Output of a DFT surrogate for materials that may not exist (not calculations).

At the ML-DFT (r2SCAN) level, Co12Cr2SiVW8 (space group R-3m, rhombohedral) shows a plasma frequency ω_p of 2.36 eV.
According to ML-DFT (r2SCAN), Mg6PtGa2 (space group P-62m) has a plasma frequency ω_p of 5.42 eV.
At the ML-r²SCAN+rVV10 with HSE06 band edges level, C2/m Ga4GeO8(001)/Pnma CaZrO3(001), lattice match 3 shows a valence band lineup (Ga4GeO8 measured from CaZrO3) of -0.08 eV.
At the ML-r²SCAN+rVV10 level, the (0001) surface of RbPaS2 (space group R-3m) shows an E_surf of 0.55 J m-2.
At the ML-r²SCAN+rVV10 with HSE06 band edges level, Sn(100) on KBr(001) (rock salt structure) shows a Φ_Bn of 2.71 eV.
At the ML-hybrid DFT (HSE06) level, Ru on In's site in In2TeO6 (space group P321) (remark: further charges may be stable) shows a (-1/0) defect level above the top of the valence band of 3.47 eV.
According to ML-r²SCAN+rVV10, the (011) surface plane of Br2Cl2Ta (space group Immm, orthorhombic) has an IP of 6.47 eV.
At the ML-r²SCAN with HSE06's shift level, amorphous Al0.67Hf0.33O0.85N0.54 (remark: a learned potential made the glass; this method failed a lab check) shows an estimated optical band gap E_g from the Tauc plot of 4.06 eV.
At the ML-r²SCAN+rVV10 level, Fm-3m Au(111) on I4/mmm Ca4P2O(101) (remark: this method failed a lab check) shows a work of separation of 1.56 J m-2.
At the ML-DFT (r2SCAN) level, amorphous Na2O-La2O3-HfO2 (29.1 mol% La2O3 and 29.1 mol% HfO2, balance Na2O) (remark: a learned potential made the glass) shows a static k value of 16.8.
According to ML-PBEsol+SOC, Cs3Al4O4 (space group P-31m) has a ρ(300 K) of 37.4 micro-ohm cm.
At the ML-DFT (r2SCAN) level, amorphous Si66Zn15Te11Ti8 oxide (remark: a learned potential made the glass) shows a static k value of 6.13.
At the ML-r²SCAN+rVV10 level, amorphous As47Se27S26 (remark: a learned potential made the glass) shows a Young's modulus of 15.5 GPa.
According to ML-r²SCAN+rVV10, single-layer α-In2Se3 (octahedral In down) in contact with VN(100) has an unrelaxed work of adhesion of 0.75 J m-2.
At the ML-DFT (r2SCAN) level, Cu3Mg5N6Ta (space group C2, monoclinic) shows an effective hole mass of 2.02 m0.
At the ML-DFT (r2SCAN) level, largely disordered Zr3Cu on a ZrO2 substrate, interfacial oxygen 4.5 nm⁻² (remark: a learned potential made the glass) shows an unrelaxed W_sep of 3.95 J m-2.
According to ML-r²SCAN+rVV10, SnICl (space group Pnma) (remark: without LO-TO splitting) has an ω_max(Γ) of 215 cm^-1.
At the ML-r²SCAN+rVV10 with HSE06 band edges level, Fm-3m HoAs(100) on I-42d SiO2(101) (remark: this method failed a lab check; 4f levels left out) shows a Φ_Bn of 3.07 eV.
At the ML-r²SCAN+rVV10 level, Cr5MoO24Sc4 (space group P21212, orthorhombic) shows an average electron effective mass of 4.7 m0.
At the ML-r²SCAN+rVV10 level, amorphous P31Sb19Te50 (remark: a learned potential made the glass) shows a formation energy E_f of 0.09 eV per atom.
At the ML-r²SCAN with hybrid band edges level, B0.7Si0.3ON0.43 on 4H-SiC (remark: a learned potential made the glass; this method failed a lab check) shows a conduction band discontinuity (barrier for electrons) of 3.38 eV.
At the ML-DFT (r2SCAN) level, CCl3NNa4O (space group P21, monoclinic) shows an estimated band gap E_g of 5.08 eV.
According to ML-r²SCAN+rVV10, Fd-3m La2Zr2O7(110) on Pmc21 AlGaN2(100) [wurtzite (11-20)], fit 2 (remark: this method failed a lab check) has a work of separation of 1.24 J m-2.
At the ML model of the study of adsorption in HSE06 (starting from r²SCAN's structures) level, the (10-11) surface of Ni3Se2 (space group R32) shows a CO adsorption energy (HSE06) of -1.18 eV.
According to ML-DFT (r2SCAN), PtSn3Sr (space group C2, monoclinic) has an orientation-averaged linear expansion coefficient α(300 K) of 14.6 ×10⁻⁶ K⁻¹.
According to ML-DFT (r2SCAN), the hafnium–zirconium anti-site defect pair in C4HfZr4 (space group I4/m, tetragonal) (charge: 0) has a swap energy ΔE_swap for two nearby atoms of 0.11 eV.
At the ML model of a dielectric-dependent hybrid+SOC level, the β-Al1.5In0.25Ga0.25O3/β-Ga1.25Al0.75O3 heterojunction on a (010) β-Al0.5Ga1.5O3 substrate (remark: this method failed a lab check) shows a valence band lineup (β-Al1.5In0.25Ga0.25O3 measured from β-Al0.75Ga1.25O3) of -0.22 eV.
At the ML-DFT (r2SCAN) level, PdCoO2 on top of SiGe(001) shows an areal energy density of the interface of -3.92 J m-2.
According to ML-BEEF-vdW, on RPBE's structures, the (111) surface plane of CdGaMn2 (space group P4/mmm, tetragonal) has a ΔE_ads of O* (DFT, BEEF-vdW) of -0.58 eV.
At the ML-DFT (r2SCAN) level, amorphous SiO2/HfO2 with a mixed-oxide dipole layer (75% Sr, 25% Zr) (remark: a learned potential made the glass; this method failed a lab check; the HfO2 is largely crystalline) shows a gate threshold voltage shift of -0.946 V.
According to ML-r²SCAN+rVV10, Cu2U3O8(TiO3)2(OH)2·4H2O (space group P-1) has an average electron effective mass of 17.8 m0.
According to ML-DFT (r2SCAN), Pt and Ni on each other's sites in ScNiPt2 (space group Fm-3m) (charge: 0) has a swap energy ΔE_swap for two nearby atoms of 0.26 eV.